Learned estimates of DFT results for materials that may not exist (not simulated directly).

Calculations on BiO₆Sr₂Y (#201) with ML-r²SCAN yield a hole mass of 3.4 m_e. With ML-r²SCAN, we obtain for In₅Nb₆NiO₂₄ (#2) a hole mass of 5.7 m_e. Calculations on GeLi₂S₄Tl₂ (#21) with ML-r²SCAN yield a hole mass of 0.83 m_e. Calculations on LiZrPdGa (F-43m) with ML-r²SCAN yield a hole mass of 0.75 m_e. Calculations on In₂LiN₅Si₂ (#4) with ML-r²SCAN yield a hole mass of 1.80 m_e. Calculations on Cs₂K₂PaS₄ (#12) with ML-r²SCAN+rVV10 yield a hole mass of 34 m_e. Calculations on C₁₂F₂Mg₈N₂O₂ (#2) with ML-r²SCAN+rVV10 yield a hole mass of 2.04 m_e. Calculations on C9H15NO8 (P21) with ML-r²SCAN+rVV10 yield a hole mass of 8.7 m_e. Calculations on C5Cl5NO3SZn (P21/c) with ML-r²SCAN+rVV10 yield a hole mass of 8.9 m_e. Calculations on perovskite MnO₃Tm with ML-r²SCAN+U yield a hole mass of 2.56 m_e. Calculations on ordered GdAl₁.₅In₀.₅IO₄ (#3) with ML-r²SCAN yield a hole mass of 1.26 m_e. Calculations on ordered RbNa₀.₅Li₀.₅CN₂ (#2) with ML-r²SCAN+rVV10 yield a hole mass of 3.8 m_e. With ML-r²SCAN, we obtain for Au₃C₆CuKN₆ (#1) a hole mass of 2.23 m_e. Calculations on O₉Sb₂Sr₄ (#4) with ML-r²SCAN yield a hole mass of 17.1 m_e. Calculations on Lu2Zn2Cr4Cl4O9 (Pc) with ML-r²SCAN+U yield a hole mass of 10.9 m_e. With ML-r²SCAN+rVV10, we obtain for Br₄Cl₂H₁₀N₂O₂Tl₁₀U (#2) a hole mass of 7.2 m_e. Calculations on Fe₃₂O₃₅ (#1) with ML-r²SCAN+U yield a hole mass of 28.5 m_e. With ML-r²SCAN+rVV10, we obtain for SrSbH₃₁C₂₄O₁₂ (#2) a hole mass of 12.8 m_e. Calculations on Ca₂HfS₅Zn (#36) with ML-r²SCAN yield a hole mass of 1.01 m_e. With ML-r²SCAN, we obtain for As₂LiO₈Pr (#2) a hole mass of 6.8 m_e. With ML-r²SCAN, we obtain for AuK₃O₆PY₃ (#166) a hole mass of 1.23 m_e. With ML-r²SCAN+U, we obtain for Ba2CrFeAs2O8F4 (P-1) a hole mass of 23.6 m_e. Calculations on C₁₀H₉RhBrNS (#2) with ML-r²SCAN+rVV10 yield a hole mass of 8.8 m_e. With ML-r²SCAN, we obtain for Cs₂F₆Sb (#225) a hole mass of 17.6 m_e.